Neural-network predictions

Formula & Space group & Method & Remark & Result \\
\hline
monoclinic CaPa2S6 & Cm & ML-DFT-HSE06 & - & estimated bandgap energy 2.07 eV \\
non-crystalline Si0.74Al0.19B0.07OxNy (N/(N+O) = 0.5) & - & ML-r2SCAN+rVV10 & a learned potential made the glass & mass per unit volume 2.76 g/cc \\